Estimated by a model fitted to DFT

- Pm-3m TbZn(111) on Pm-3m TiTc(110): ML-estimated r2SCAN+rVV10 work of separation 3.3 J/m²
- orthorhombic MgSiN2 (010) on top of orthorhombic Sr2Si (100): ML-estimated r2SCAN+rVV10 work of separation 1.2 J/m²
- rhombohedral NaHF2 (11-20) on top of tetragonal AgInSe2 (101): ML-estimated r2SCAN+rVV10 work of separation 0.5 J/m²
- tetragonal MoSi2 (001) on top of A15 Cr3Si (100): ML-estimated r2SCAN+rVV10 work of separation 4.3 J/m²
- R-3m BaNiF6(10-10) on P4/mbm KAlF4(001): ML-estimated r2SCAN+rVV10 work of separation 0.2 J/m²
- rhombohedral Al2O3 (01-12) on top of cubic K2SnCl6 (100): ML-estimated r2SCAN+rVV10 work of separation 0.4 J/m²
- cubic BaNbO3 (110) on top of orthorhombic FeSe2 (101): ML-estimated r2SCAN+rVV10 (remark: this method failed a lab check: work of separation) work of separation 1.2 J/m²
- tetragonal Ti5Te4 (110) on top of tetragonal BaTiO3 (210): ML-estimated r2SCAN+rVV10 (remark: this method failed a lab check: work of separation) work of separation 1.2 J/m²
- tetragonal Sn (110) on top of C15 LuIr2 (110): ML-estimated r2SCAN+rVV10 work of separation 3.3 J/m²
- cubic LaPt2 (111) on top of anti-Ruddlesden–Popper Ca4Bi2O (001): ML-estimated r2SCAN+rVV10 (remark: this method failed a lab check: work of separation) work of separation 1.4 J/m²
- P42/mnm RuO2(110) on Fm-3m LaTe(100): ML-estimated r2SCAN+rVV10 work of separation 3.5 J/m²
- P-3m1 Sc2C(0001) on P2/c MgWO4(110): ML-estimated r2SCAN+rVV10 (remark: this method failed a lab check: work of separation) work of separation 2.7 J/m²
- Ba (110) coating on Ta2C (0001): ML-estimated r2SCAN+rVV10 (remark: this method has passed no lab check, and failed one on pairs that react) work of separation 1.9 J/m²
- P42/mnm IrO2(100) on Pnma LaAsTe(001): ML-estimated r2SCAN+rVV10 (remark: this method failed a lab check: work of separation) work of separation 2.1 J/m²
- rock-salt LaBi (100) on top of cubic Ir (111): ML-estimated r2SCAN+rVV10 work of separation 2.7 J/m²
- P63/mmc Tm(0001) on P212121 BeO2H2(101): ML-estimated r2SCAN+rVV10 (remark: this method failed a lab check: work of separation) work of separation 1.2 J/m²